Machine-learning estimates, not calculations

compound	method	remark	work of separation (WoS) [J m-2]
ZnCr<sub>2</sub>O<sub>4</sub>(111) with a Ti<sub>3</sub>Al(0001) overlayer	estimated r2SCAN+rVV10	this method failed a lab check: work of separation	3.3
Zr<sub>5</sub>Te<sub>4</sub>(110) with a fcc Co(100) overlayer	estimated r2SCAN+rVV10	-	1.9
YGe<sub>3</sub>(021) with a ScRh<sub>3</sub>(110) overlayer	estimated r2SCAN+rVV10	-	4
Cu<sub>3</sub>TaTe<sub>4</sub>(110) with an AlF<sub>3</sub>(10-14) overlayer	estimated r2SCAN+rVV10	-	0.6
Mo<sub>3</sub>Al<sub>2</sub>C(110) with a PdGa(110) overlayer	estimated r2SCAN+rVV10	-	3.6
Fe<sub>2</sub>O<sub>3</sub>(01-12) with an Ir(110) overlayer	estimated r2SCAN+rVV10	this method failed a lab check: work of separation	2.3
Ga<sub>4</sub>GeO<sub>8</sub>(20-1) with a Ti<sub>2</sub>C(111) overlayer	estimated r2SCAN+rVV10	this method failed a lab check: work of separation	4.2
Zn<sub>2</sub>SnO<sub>4</sub>(011) [spinel (111)] with a MoP<sub>2</sub>(010) overlayer	estimated r2SCAN+rVV10	this method failed a lab check: work of separation	2.2